Machine-learning estimates, not calculations

Task: estimate the estimated HSE result for Ta on Si's site next to a vacancy of Ge in zinc-blende SiGe (space group F-43m) (an ordered alloy) (remark: shallow levels aren't counted).
Answer: (0/-1) charge transition level above the VBM 0.29 eV

Task: estimate the estimated r²SCAN result for diffusion of the Ni(Ga)-V(Ga) complex in GaN (q=-3).
Answer: migration barrier 2.1 eV

Task: estimate the surrogate HSE result for the Nb-Te pair (Nb(Ge)–Te(Ge)) in Ge.
Answer: binding energy of the complex for neutral defects (positive means attraction) 1.29 eV

Q: What does estimated HSE give for Ag on Si's site next to a vacancy of Si in 4H-SiC (space group P63mc)?
A: The binding energy of the complex for Ag(Si) (q = -3) + V(Si) (q = -1) → (Ag(Si)-V(Si)) (q = -4) (positive means attraction) is -0.67 eV.

Q: What does ML-predicted HSE give for the Te-O pair (Te(O)–Oᵢ) in anatase TiO₂ (remark: shallow levels aren't counted)?
A: The (+8/+6) charge transition level above the VBM is 0.85 eV.

Task: estimate the ML-predicted HSE result for Be on Ga's site next to interstitial Na in β-Ga2O3 (space group C2/m).
Answer: binding energy of the complex for Be(Ga) (q = 0) + Naᵢ (q = +1) → (Be(Ga)-Naᵢ) (q = +1) (positive means attraction) 0.47 eV

Q: What does ML-HSE give for the Sc-Zn pair (Sc(Hf)–Zn(Zr)) in ordered Hf₀.₅Zr₀.₅O₂ (space group #7) (an ordered alloy)?
A: The binding energy of the complex for Fermi energy at the conduction band edge (positive means attraction) is -0.35 eV.

Q: What does surrogate HSE give for Ti on Ga's site next to a vacancy of Ga in zinc-blende GaP (space group F-43m) (remark: shallow levels aren't counted)?
A: The (-1/-2) charge transition level above the VBM is 0.94 eV.